Task: estimate the ML model of the study of adsorption in HSE06+D4 (starting from r²SCAN's structures) result for the (100) surface plane of orthorhombic La<sub>3</sub>Ag<sub>3</sub>Al<sub>2</sub> in Pmm2.
Answer: adsorption energy of OH by HSE06+D4 -2.31 eV

Q: What does ML-RPBE give for the (110) surface plane of monoclinic Fe<sub>3</sub>PdAs<sub>8</sub> in P2/m?
A: The adsorption energy of OH by RPBE is 0.24 eV.

Task: estimate the ML-r²SCAN result for the (311) surface plane of cubic ScIrSb in F-43m.
Answer: adsorption energy of OH by r2SCAN -1.67 eV

Task: estimate the ML-RPBE result for the (211) surface plane of orthorhombic ScTlCo<sub>4</sub>As<sub>4</sub> in Pmma.
Answer: adsorption energy of C by RPBE 2.65 eV

Q: What does ML-RPBE give for the (010) surface of Ti2NbTl in Cmcm?
A: The adsorption energy of O by RPBE is -2.64 eV.

Q: What does ML-r²SCAN give for the (001) surface plane of tetragonal Co<sub>5</sub>Au<sub>2</sub>Al<sub>6</sub> in P4/mmm?
A: The adsorption energy of O by r2SCAN is 1.96 eV.

Q: What does ML-RPBE give for the (111) surface plane of orthorhombic Fe<sub>8</sub>Al<sub>4</sub>C in Pmm2?
A: The adsorption energy of N by RPBE is -0.90 eV.

Task: estimate the ML-RPBE result for the (10-10) surface plane of hexagonal Sc<sub>2</sub>Ge in P-62m.
Answer: adsorption energy of N by RPBE -2.96 eV

Task: estimate the ML-r²SCAN result for the (0001) surface plane of trigonal Ni<sub>2</sub>Pt<sub>7</sub> in P-31m.
Answer: adsorption energy of OOH by r2SCAN 4.26 eV

Task: estimate the ML-BEEF-vdW, on RPBE's structures result for the (100) surface plane of monoclinic V<sub>5</sub>Se<sub>8</sub> in C2/m.
Answer: adsorption energy of OH by BEEF-vdW -0.20 eV

Q: What does an ML model of the study of adsorption in HSE06 (starting from r²SCAN's structures) give for the (100) surface plane of tetragonal BaCaSn<sub>2</sub>Sb<sub>4</sub> in P4/mcc?
A: The adsorption energy of CO by HSE06 is -0.31 eV.

Q: What does ML-RPBE give for the (112) surface plane of tetragonal Mg<sub>4</sub>MnTe<sub>4</sub> in I-42m?
A: The adsorption energy of H by RPBE is 0.78 eV.

Task: estimate the ML-RPBE result for the (113) surface plane of orthorhombic YAg<sub>2</sub>Zn<sub>10</sub> in Fmmm.
Answer: adsorption energy of N by RPBE -0.16 eV

Q: What does ML-RPBE give for the (0001) surface plane of trigonal RhAuSn<sub>2</sub> in P-3m1?
A: The adsorption energy of OOH by RPBE is 3.84 eV.

Task: estimate the ML model of the study of adsorption in HSE06 (starting from r²SCAN's structures) result for the (012) surface of Y3Pt4Ge6 in P21/m.
Answer: adsorption energy of CO by HSE06 -0.98 eV

Task: estimate the ML-r²SCAN result for the (110) surface plane of triclinic B<sub>4</sub>Te<sub>4</sub>SeS in P1.
Answer: adsorption energy of H by r2SCAN 0.17 eV

Q: What does an ML model of the study of adsorption in HSE06 (starting from r²SCAN's structures) give for the (11-21) surface plane of hexagonal TaRhGa in P-62m?
A: The adsorption energy of CO by HSE06 is -2.01 eV.

Task: estimate the ML model of the study of adsorption in HSE06+D4 (starting from r²SCAN's structures) result for the (120) surface plane of orthorhombic LiThNpO<sub>6</sub> in Pbcn.
Answer: adsorption energy of OH by HSE06+D4 1.43 eV

Q: What does an ML model of the study of adsorption in HSE06+D4 (starting from r²SCAN's structures) give for the (114) surface plane of orthorhombic Mg<sub>2</sub>Ir<sub>2</sub>In in Immm?
A: The adsorption energy of O by HSE06+D4 is -0.32 eV.

Q: What does ML-RPBE give for the (001) facet of tetragonal Ba₄CeGeP₂ in P4/mmm?
A: The adsorption energy of OH by RPBE is -1.66 eV.

Q: What does an ML model of the study of adsorption in HSE06 (starting from r²SCAN's structures) give for the (100) surface plane of cubic hafnium nitride in Fm-3m?
A: The adsorption energy of S by HSE06 is -1.93 eV.

Task: estimate the ML-r²SCAN result for the (21-30) surface plane of hexagonal BaHfCu<sub>6</sub>Se<sub>5</sub>S<sub>3</sub> in P6<sub>3</sub>/mmc.
Answer: adsorption energy of C by r2SCAN 3.88 eV

Task: estimate the ML-RPBE result for the (10-13) surface plane of hexagonal FeMoN<sub>2</sub> in P6<sub>3</sub>/mmc.
Answer: adsorption energy of CO by RPBE -1.44 eV

Task: estimate the ML model of the study of adsorption in HSE06 (starting from r²SCAN's structures) result for the (0001) surface of NiPt4Te8 in P3m1.
Answer: adsorption energy of OH by HSE06 1.09 eV

Q: What does ML-RPBE give for the (10-14) surface of LiYO2 in R-3m?
A: The adsorption energy of OH by RPBE is 1.19 eV.

Q: What does ML-r²SCAN give for the (11-20) surface plane of rhombohedral Cu<sub>5</sub>W<sub>3</sub> in R3m?
A: The adsorption energy of CO by r2SCAN is -2.25 eV.

Task: estimate the ML-RPBE result for the (210) surface plane of orthorhombic GaMo<sub>3</sub>N<sub>5</sub> in Pna2<sub>1</sub>.
Answer: adsorption energy of C by RPBE 2.37 eV

Q: What does ML-RPBE give for the (110) surface plane of cubic In<sub>32</sub>SiBi<sub>30</sub>Te in P-43m?
A: The adsorption energy of N by RPBE is 1.03 eV.

Task: estimate the ML model of the study of adsorption in HSE06+D4 (starting from r²SCAN+rVV10's structures) result for the (110) surface of Ba3In2P4 in C2/c.
Answer: adsorption energy of O by HSE06+D4 -0.07 eV

Q: What does ML-RPBE give for the (321) surface of CoPt3Sb4 in Im-3m?
A: The adsorption energy of H by RPBE is 0.03 eV.

Q: What does ML-RPBE give for the (112) surface plane of tetragonal Fe<sub>2</sub>CoPtRh<sub>2</sub> in I4/mmm?
A: The adsorption energy of H by RPBE is -0.43 eV.

Q: What does ML-RPBE give for the (101) surface plane of tetragonal MgAu<sub>3</sub>Al<sub>2</sub> in P4/mmm?
A: The adsorption energy of N by RPBE is 0.21 eV.